Approximate values: calculated results with some random noise added.

Q: What is the approximate r2SCAN energy barrier for three-dimensional migration for diffusion of interstitial palladium in bixbyite indium sesquioxide (q = +2, unpaired electrons: 2) (remark: The lowest form's or the saddle's largest moves, in the smaller cell and then in HSE06, add up to over 0.8 Å, so HSE06's value is less sure; If the spin changes on the way, to 0 unpaired electrons, the barrier in r2SCAN could be as low as 1.35 eV; If the spin changes on the way, to 0 unpaired electrons, the barrier in HSE06 could be as low as 1.25 eV)? A: 1.70 eV.
The approximate r2SCAN functional places the unrelaxed work of separation for the Al2O3/crystalline Pb interface (remark: a learned potential made the glass) at about 0.41 J m⁻².
Note that the approximate r2SCAN energy barrier for three-dimensional migration for diffusion of interstitial lithium in GaSb (gallium antimonide) (q = +1) is 0.48 eV.
This section concerns a nitrogen vacancy paired with carbon on the nitrogen site (V_N–C_N) in β-silicon nitride (P6_3/m), whose Ec − ε(-1/0) in approximate HSE06 is 1.98 eV.
Turning to diffusion of the Mn_Ru-V_Ru complex in Ru (ruthenium metal), the approximate r2SCAN highest TS energy among impurity hops amounts to 1.31 eV.
We report the approximate r2SCAN ε(0/+1) − Ev for an indium vacancy paired with nitrogen on the oxygen site (V_In–N_O) in monoclinic InGaZnO4 (IGZO) (P2/m, atomically ordered alloy) as 0.85 eV.
Modelling lanthanum on the hafnium site paired with barium on the hafnium site (La_Hf–Ba_Hf) in baddeleyite-type hafnium dioxide (remark: the host may rearrange around Ba_Hf–La_Hf(-1)) with approximate HSE06, one finds that the Ec − ε(-3/-1) is 3.83 eV.
For the n-SBH change for sample 1 of the contact of amorphous Ti0.50Si0.50 on silicon with Si replaced by B at plane 4, site 1 (4 Si neighbours), the approximate r²SCAN (VASP, relaxed, k points: 4) value is 0.56 eV.
